Calculated results with some random noise added

Formula	Space group	Case	Method	Remark	Result
wurtzite GaN	P63mc	substitutional Si on the Ga sublattice next to a missing N atom	approximate HSE06	Si_Ga–v_N(+4) may not be converged	binding energy (Fermi level at the valence band's top) -1.81 eV
Ga2O3	C2/m	Pd migration by the interstitial mechanism, β-phase, charge +2	approximate HSE06	-	activation energy for migration (along [0 1 0]) 1.26 eV
rhombohedral LaAlO3	R-3c	N at an O site next to Si on the Al site	approximate HSE06	-	+1/0 level relative to the VBM 1.66 eV
monoclinic HfO2	-	C substituting for O next to Ta replacing a Hf atom	approximate HSE06	-	stabilization energy of the pair in C_O(+2) + Ta_Hf(+1) → C_O–Ta_Hf(+3) 0.1 eV
α-quartz SiO2	P3221	Ga substituting for Si and Al occupying one Si site side by side	approximate HSE06	the host may rearrange around Al_Si–Ga_Si(+1)	thermodynamic +1/0 level above the valence band 0.67 eV
Ge	-	interstitial Sn in charge state +2, diamond-cubic	approximate r2SCAN	-	diffusion barrier (in all three dimensions) 1.6 eV
wurtzite AlN	P63mc	Sc occupying one Al site and the Al vacancy on neighbouring sites	approximate HSE06	Sc_Al–v_Al can rearrange into a lower defect	transition level above valence band (-2/-3) 3.02 eV
Hf0.5Zr0.5O2 in hafnia's polar orthorhombic form, with Hf and Zr in alternate (001) planes	-	nearest-neighbor pair of substitutional Y on the Hf sublattice and Mg substituting for Hf	approximate HSE06	Mg_Hf–Y_Hf(-3) can rearrange into a lower defect; Mg_Hf–Y_Hf can rearrange into a lower defect	transition level for -1/-3 relative to the VBM 1.45 eV